Estimates, from a fitted model

ML-estimated enthalpy of formation [eV/atom]
Na₅As₃PdF₂₂, -2.45
In₂Zn₂O₅, -1.84
LuGe3, -0.48
HfCu, -0.19
ZnPt2 (Pnma), -0.40
Rh₁₅Si₄, -0.43
Li₆Bi₄O₉, -1.67
Ga1.99Cu0.01O3, -2.26
CsAuCl4, -1.09
LaNd, -0.05
SiCo₄ (No. 194), -0.24
CaSeO₃, -2.12
K2Cr2Te6Se, -0.57
TiAl₁.₆₂Zn₁.₃₈, -0.39
Rb₂CdAgCl₅, -1.61
Zr₀.₆₇₉Sn₀.₂₉₁Se₂, -1.17
CsNaMo3O10, -2.09
MgPt, -0.80
SrCe₀.₉₉Y₀.₀₁O₂.₉₇₅, -3.53
BaSO3, -2.48
K₂TiO₃, -2.69
TmBe₄, -0.20
SiClN, -1.35
BiIn₃, -0.06
Tb₀.₀₈Nd₁.₉₂O₃, -3.74
Cu₂Se₃O₈ (No. 15), -0.90
Yb₂Zr₂O₇, -3.76
Ba₃Ga₂O₆ (No. 139), -2.70
Nd₂Te₂O₇, -2.46
V₅SbO₁₀, -2.39
In₁.₇₂As₀.₂₃₉₂P₀.₀₂₀₈S₃, -0.62
K₃Fe₂Ge₂F₁₅, -2.78